Approximate values: calculated results with some random noise added.

The approximate r²SCAN segregation energy at the deepest site for Sb-doped Ta at 750 K is -0.44 eV.
The approximate r²SCAN value of the segregation energy at the deepest site for Ag-doped Pt at 500 K is about -0.6 eV.
With the approximate r²SCAN functional, the segregation energy at the deepest site for W-doped Pt at 750 K works out to about -0.1 eV.
The segregation energy at the deepest site obtained with approximate r²SCAN for Mo-doped Au at 900 K is -0.3 eV.
For Sb in Pt at 900 K, the approximate r²SCAN segregation energy at the deepest site is about -0.6 eV.
